These calculated values have been blurred a little, so none is exact

{"compound": "diamond-cubic germanium", "space_group": "No. 227", "system": "complex of phosphorus on a lattice site and sulfur on a lattice site", "method": "approximate HSE", "binding energy (positive if they attract) (P_Ge(+1) + S_Ge(0) → P_Ge–S_Ge(+1)) [eV]": 1.17}
{"compound": "α-quartz SiO2", "space_group": "P3221", "system": "As on Si's site next to P on Si's site", "method": "approximate HSE", "remark": "the host may rearrange around As_Si–P_Si(-2)", "binding energy (positive if they attract) (Fermi level at the conduction band's bottom) [eV]": 0.38}
{"compound": "zircon-type hafnium(IV) silicate", "system": "diffusion of interstitial platinum, neutral", "method": "approximate r²SCAN", "migration barrier (along [0 0 1]) [eV]": 1.13}
{"compound": "zinc-blende gallium monophosphide", "system": "diffusion of interstitial sulfur, neutral", "method": "approximate HSE", "migration barrier (in all three dimensions) [eV]": 1.04}